Estimates for ideal, clean interfaces

Task: estimate the ML-r2SCAN+rVV10 result for Ti₃InN(100) covered by Al(100).
Answer: work of separation (WoS) 2.9 J m-2

Q: What does ML-r2SCAN+rVV10 give for KO(010) covered by Bi(011̄2) (remark: this method failed a lab check: work of separation)?
A: The work of separation (WoS) is 0.4 J m-2.

Q: What does ML-r2SCAN+rVV10 give for ScB₂(101̄1) covered by ErMg(111)?
A: The work of separation (WoS) is 2.8 J m-2.

Task: estimate the ML-r2SCAN+rVV10 result for SrF₂(110) covered by ScPt(110) (remark: this method failed a lab check: work of separation).
Answer: work of separation (WoS) 0.8 J m-2

Task: estimate the ML-r2SCAN+rVV10 result for P63/mmc Co(10-10) on P4/nmm AgLaOS(001) (remark: this method failed a lab check: work of separation).
Answer: work of separation (WoS) 1.7 J m-2

Task: estimate the ML-r2SCAN+rVV10 result for P63/mmc Hf(10-10) on P4/mmm MnIr(112).
Answer: work of separation (WoS) 4.6 J m-2

Q: What does ML-r2SCAN+rVV10 give for SrGa₄(112) covered by Y₂BiO₂(001)?
A: The work of separation (WoS) is 1.7 J m-2.

Task: estimate the ML-r2SCAN+rVV10 result for the AgMg(110)/orthorhombic perovskite-structured LaScO₃(010) interface (remark: this method failed a lab check: a work of adhesion's change between two substrates).
Answer: interfacial cleavage energy 1.5 J m-2